1. Fm-3m LiBr(110) deposited on F-43m SiC(110): ML-r²SCAN+rVV10 with HSE06 band edges VBM of LiBr relative to SiC -1.8 eV
2. I4/mmm KrF2(101) on P63/mmc MnTe(0001): ML-r²SCAN+rVV10 with HSE06 band edges VBM of KrF2 relative to MnTe -3.1 eV
3. Fm-3m CaSe(100) deposited on P42/mnm MnO2(110): ML-r²SCAN+rVV10 with HSE06 band edges VBM of CaSe relative to MnO2 1.3 eV
4. Fm-3m NaCl(100) on P42/mnm NiF2(100): ML-r²SCAN+rVV10 with HSE06 band edges VBM of NaCl relative to NiF2 0.6 eV
5. P4/nmm LaSF(001) deposited on I4/mmm BaO2(001): ML-r²SCAN+rVV10 with HSE06 band edges VBM of LaSF relative to BaO2 -0.7 eV
6. R-3 BaSnF6(01-12) deposited on Fm-3m ThO2(111): ML-r²SCAN+rVV10 with HSE06 band edges VBM of BaSnF6 relative to ThO2 -3.7 eV
7. P4/nmm PbClF(001) on Pca21 Bi2MoO6(100): ML-r²SCAN+rVV10 with HSE06 band edges VBM of PbClF relative to Bi2MoO6 0.0 eV
8. I-42d CuAlTe2(001) deposited on Fm-3m AgCl(100): ML-r²SCAN+rVV10 with HSE06 band edges VBM of CuAlTe2 relative to AgCl 0.2 eV
9. F-43m ZnS(110) deposited on Pm-3m Na3OCl(100): ML-r²SCAN+rVV10 with HSE06 band edges VBM of ZnS relative to Na3OCl 0.3 eV
10. Pna21 ZnSiN2(010) on P21/m V2O5(001): ML-r²SCAN+rVV10 with HSE06 band edges VBM of ZnSiN2 relative to V2O5 1.6 eV
11. P-3m1 HfS2(0001) on R3m BaTiO3(11-20): ML-r²SCAN+rVV10 with HSE06 band edges VBM of HfS2 relative to BaTiO3 0.3 eV
12. I-42m Cu2WS4(001) on Pnna GeAsSe(001): ML-r²SCAN+rVV10 with HSE06 band edges VBM of Cu2WS4 relative to GeAsSe -0.3 eV
13. P63mc CdS(10-10) on P-1 Nb2Se9(010): ML-r²SCAN+rVV10 with HSE06 band edges VBM of CdS relative to Nb2Se9 -0.8 eV
14. Pnma MgB4(100) deposited on P-3m1 Ba5Nb4O15(0001): ML-r²SCAN+rVV10 with HSE06 band edges VBM of MgB4 relative to Ba5Nb4O15 4.2 eV
15. P63/mmc TlInS2(0001) deposited on Fddd BaAu2P4(111): ML-r²SCAN+rVV10 with HSE06 band edges VBM of TlInS2 relative to BaAu2P4 -0.4 eV
16. F-43m GaP(110) deposited on P-3m1 CaCd2P2(0001): ML-r²SCAN+rVV10 with HSE06 band edges VBM of GaP relative to CaCd2P2 -0.4 eV
17. Pnma SnSe(100) deposited on F-43m ScPtSb(110): ML-r²SCAN+rVV10 with HSE06 band edges VBM of SnSe relative to ScPtSb -1.0 eV
18. R-3 CaSnF6(01-12) deposited on I-42d SiO2(101): ML-r²SCAN+rVV10 with HSE06 band edges VBM of CaSnF6 relative to SiO2 -1.4 eV
19. Fdd2 Sr3P4(110) deposited on Fd-3m ZnAl2O4(100): ML-r²SCAN+rVV10 with HSE06 band edges VBM of Sr3P4 relative to ZnAl2O4 3.5 eV
20. P63/mmc GaS(0001) deposited on Pnma LaRhO3(001): ML-r²SCAN+rVV10 with HSE06 band edges VBM of GaS relative to LaRhO3 -0.7 eV
21. P42/nmc ZrO2(100) deposited on P42/mnm SnO2(101): ML-r²SCAN+rVV10 with HSE06 band edges VBM of ZrO2 relative to SnO2 -0.1 eV
22. P213 OsSi(100) deposited on R-3m Sr3P2O8(0001): ML-r²SCAN+rVV10 with HSE06 band edges VBM of OsSi relative to Sr3P2O8 3.6 eV
23. Fm-3m LiBr(100) on I-42d CuInTe2(001): ML-r²SCAN+rVV10 with HSE06 band edges VBM of LiBr relative to CuInTe2 -1.5 eV
24. I-42d CuGaSe2(101) deposited on P4/nmm LaSF(001): ML-r²SCAN+rVV10 with HSE06 band edges VBM of CuGaSe2 relative to LaSF 1.6 eV